Machine-learned estimates follow: all values approximate what the named method would give, and none is a calculation or measurement. Some random noise has been added.

The ML-predicted HSE06 result for the pair stabilization energy (energy saved by combining two neutral defects into a neutral complex) of the Mn-on-W substitution in the first coordination shell of a single Mn interstitial in bulk 2H-WS2 is 1.8 eV.
We consider B-ended aluminium diboride-type VB2(0001) covered first with 6.0 B atoms per square nanometre and then with Mg(0001) (remark: this method has passed no lab check, and failed one on pairs that react), for which the ML-predicted r2SCAN+rVV10 relaxed work of adhesion is about 2.0 J/m2.
The short answer is that the ML-predicted HSE06 defect-defect binding energy for a complex of Re at a site normally held by Ga and an empty Sb lattice site at nearest-neighbour separation in zinc-blende GaSb (remark: all defects neutral) is 1.58 eV.
ML-predicted r2SCAN predicts the dopant segregation energy (best interface site relative to the semiconductor interior, negative if the interface is preferred) for Te on the Si sublattice at the buried interface of amorphous Lu0.8Ti0.2O1.6-covered Si(001) (remark: an idealized interface; a learned potential made the glass) to be about -1.2 eV.
ML-predicted r2SCAN+rVV10 predicts the film-substrate work of separation (including relaxation, with the impurity remaining on the surface where it is more stable) for TiO2-ended SrTiO3(001) (cubic perovskite structure) covered first with H at a coverage of 1/2 ML and then with Cu(111) (remark: this method failed a lab check: a work of adhesion's change between two substrates) to be about 0.7 J/m².
For In occupying one Ge site in the first coordination shell of a single Na interstitial in germanium, the ML-predicted HSE06 complex binding energy (sum of the two neutral formation energies minus that of the neutral pair) is 1.56 eV.
For reference, the ML-predicted HSE06 defect-pair binding energy for a single vanadium interstitial in the first coordination shell of one Ca atom in place of a host C atom in diamond (remark: all defects neutral) is about 7.41 eV.
Our ML-predicted HSE06 estimate of the pair binding energy (energy of the isolated neutral defects minus that of the neutral pair) for one Hf atom in an interstitial position as a nearest neighbour of the Mo interstitial in GaP is 1.11 eV.
Checked the ML-predicted HSE06 complex binding energy (sum of the two neutral formation energies minus that of the neutral pair) for the nearest-neighbour configuration of an extra Fe atom between lattice sites and the F interstitial in WS2 (P63/mmc) and got about 2.2 eV.
The relaxed adhesion energy (work per area to split the interface, minimized over which surface keeps the impurity) that ML-predicted r2SCAN+rVV10 assigns to Rh(111) on rutile-type TiO2(110) with 3.9 atoms/nm² of S where the two meet (remark: this method failed a lab check: a work of adhesion's change between two substrates) is about 0.6 J/m2.
The solute segregation energy (energy with the dopant at its preferred interface site less that with it in the semiconductor) for the Te-on-Si substitution at the interface of Ba on Si(001) (remark: an idealized interface), according to ML-predicted r2SCAN, is -2.19 eV.
Within the ML-predicted r2SCAN approximation, the segregation energy per atom (most stable interface position minus a position inside the semiconductor) for one Be atom in place of a host Si atom at the amorphous Al0.6Si0.4O1.7/Si(001) interface (remark: an idealized interface; a learned potential made the glass) takes the value about -1.3 eV.
The pairwise binding energy that ML-predicted HSE06 assigns to the first-neighbour pair formed by an extra Nb atom between lattice sites and a single Br atom replacing Ge in SiGe, ordered as zinc blende (the real alloy is random) (remark: all defects neutral) is 2.1 eV.
In this work, the pair binding energy (energy of the isolated neutral defects minus that of the neutral pair) for Mo substituting for Si in the first coordination shell of the Pt interstitial in hafnon, HfSiO4 at the ML-predicted HSE06 level is 6.02 eV.
As for H substituting for Ge next to a single Hf interstitial in SiGe (F-43m), the pairing energy (isolated neutral defects minus neutral pair, positive if bound) with ML-predicted HSE06 comes out at about 2.7 eV.
Entry for the SnCV complex in Ge: ML-predicted HSE06 total binding energy (fully separated minus clustered, neutral charge states throughout) = about 0.8 eV.
Result for the first-neighbour pair formed by the B adatom and an extra Ni atom on the monolayer in monolayer WS2, ML-predicted HSE06 level, pair binding energy (neutral charge states, negative if unbound): 0.9 eV.
The predicted neutral binding energy (referenced to the two isolated neutral defects, positive if pairing is favoured) for the Sn_In substitutional defect as a nearest neighbour of a single Se atom replacing O in bixbyite In2O3, using ML-predicted HSE06, is -0.15 eV.
